Machine-learning estimates, not calculations

Mg-terminated aluminium diboride-structured MgB2(0001) with an Al3Sc(111) overlayer
functional: estimated r2SCAN+rVV10
remark: this method has passed no lab check, and failed one on pairs that react
work of separation (WoS): 2 J m⁻²

TaN-terminated ε-Fe2N-structured Ta2N(10−11) with a TiN(001) overlayer
functional: estimated r2SCAN+rVV10
remark: this method has passed no lab check, and failed one on pairs that react
work of separation (WoS): 1.8 J m⁻²